| Compound | Functional | Remark | ΦBn [eV] |
|---|---|---|---|
| Pm-3m LaSn3(111) on R-3m Bi2Te2Se(0001) | ML-r2SCAN+rVV10 with HSE06 band edges | this method failed a lab check | -0.9 |
| CuAlS2(110) contacted by V8N(100) | ML-r2SCAN+rVV10 with HSE06 band edges | this method failed a lab check | 1.2 |
| SrO(100) contacted by YPd3(100) | ML-r2SCAN+rVV10 with HSE06 band edges | this method failed a lab check | 1.6 |
| P-6m2 TaN(10-10) on Cmc21 Al4CO4(110), fit 2 | ML-r2SCAN+rVV10 with HSE06 band edges | this method failed a lab check | 3.0 |
| AlAsO4(0001) contacted by Nb(110) | ML-r2SCAN+rVV10 with HSE06 band edges | this method failed a lab check | 0.9 |
| trigonal Si3N4(10-10) contacted by Ni2In3(01-11) | ML-r2SCAN+rVV10 with HSE06 band edges | this method failed a lab check | 4.2 |
| KF(100) contacted by TiB2(10-12) | ML-r2SCAN+rVV10 with HSE06 band edges | this method failed a lab check | 1.1 |
| WS2(0001) contacted by K(110) | ML-r2SCAN+rVV10 with HSE06 band edges | this method failed a lab check | 0.4 |
| I-43d Y2C3(100) on Ia-3 Pr2O3(110) | ML-r2SCAN+rVV10 with HSE06 band edges | this method failed a lab check; 4f levels left out | 1.0 |
| Pnma IrGe(001) on P42/mnm SnO2(101) | ML-r2SCAN+rVV10 with HSE06 band edges | this method failed a lab check | 0.0 |
| Fm-3m Ag(110) on P3121 GeO2(01-11), fit 2 | ML-r2SCAN+rVV10 with HSE06 band edges | this method failed a lab check | 1.8 |
| Pm-3m AuZn(110) on P-1 Ca2V2O7(001) | ML-r2SCAN+rVV10 with HSE06 band edges | this method failed a lab check | 0.6 |